B dissolved in Ni at 450 K
functional: ML-r²SCAN
free energy of segregation to grain boundaries: -1.63 eV

Tl dissolved in Ta at 600 K
functional: ML-r²SCAN
free energy of segregation to grain boundaries: -0.53 eV

Re dissolved in Ta at 600 K
functional: ML-r²SCAN
free energy of segregation to grain boundaries: -0.15 eV

Br dissolved in Ag at 600 K
functional: ML-r²SCAN
free energy of segregation to grain boundaries: -0.53 eV

Sc dissolved in Rh at 400 K
functional: ML-r²SCAN
free energy of segregation to grain boundaries: -0.54 eV

Y in Ag at 550 K
functional: ML-r²SCAN
free energy of segregation to grain boundaries: -0.42 eV

F dissolved in Ag at 600 K
functional: ML-r²SCAN
free energy of segregation to grain boundaries: -0.61 eV

Zr in Ta at 450 K
functional: ML-r²SCAN
free energy of segregation to grain boundaries: -0.55 eV

Te dissolved in Cu at 500 K
functional: ML-r²SCAN
free energy of segregation to grain boundaries: -0.96 eV

Nb solute in hcp Co at 700 K
functional: ML-r²SCAN
free energy of segregation to grain boundaries: -0.49 eV

Ti in Ni at 600 K
functional: ML-r²SCAN
free energy of segregation to grain boundaries: -0.40 eV

F dissolved in Pt at 850 K
functional: ML-r²SCAN
free energy of segregation to grain boundaries: -0.58 eV

As dissolved in Al at 500 K
functional: ML-r²SCAN
free energy of segregation to grain boundaries: -0.49 eV

Hf dissolved in Cu at 800 K
functional: ML-r²SCAN
free energy of segregation to grain boundaries: -0.83 eV

S dissolved in Cu at 400 K
functional: ML-r²SCAN
free energy of segregation to grain boundaries: -1.04 eV

Sb dissolved in Ni at 900 K
functional: ML-r²SCAN
free energy of segregation to grain boundaries: -0.72 eV

La dissolved in Ta at 600 K
functional: ML-r²SCAN
free energy of segregation to grain boundaries: -1.35 eV

N in Ni at 600 K
functional: ML-r²SCAN
free energy of segregation to grain boundaries: -0.85 eV

Rh dissolved in Cu at 700 K
functional: ML-r²SCAN
free energy of segregation to grain boundaries: -0.13 eV

B dissolved in Al at 450 K
functional: ML-r²SCAN
free energy of segregation to grain boundaries: -0.86 eV

N dissolved in Al at 900 K
functional: ML-r²SCAN
free energy of segregation to grain boundaries: -0.31 eV

Bi dissolved in Rh at 900 K
functional: ML-r²SCAN
free energy of segregation to grain boundaries: -0.91 eV

Cu in Ti at 700 K
functional: ML-r²SCAN
free energy of segregation to grain boundaries: -0.41 eV

Ba in Mo at 600 K
functional: ML-r²SCAN
free energy of segregation to grain boundaries: -2.54 eV

Pt dissolved in Au at 900 K
functional: ML-r²SCAN
free energy of segregation to grain boundaries: -0.06 eV

Cr in Mo at 600 K
functional: ML-r²SCAN
free energy of segregation to grain boundaries: -0.40 eV

Be dissolved in Pt at 650 K
functional: ML-r²SCAN
free energy of segregation to grain boundaries: -0.38 eV

P dissolved in Rh at 650 K
functional: ML-r²SCAN
free energy of segregation to grain boundaries: -1.47 eV

Cd dissolved in Au at 600 K
functional: ML-r²SCAN
free energy of segregation to grain boundaries: -0.23 eV

Mg dissolved in Cu at 700 K
functional: ML-r²SCAN
free energy of segregation to grain boundaries: -0.45 eV

Hf in Ru at 500 K
functional: ML-r²SCAN
free energy of segregation to grain boundaries: -0.48 eV

Rh dissolved in Cu at 650 K
functional: ML-r²SCAN
free energy of segregation to grain boundaries: -0.13 eV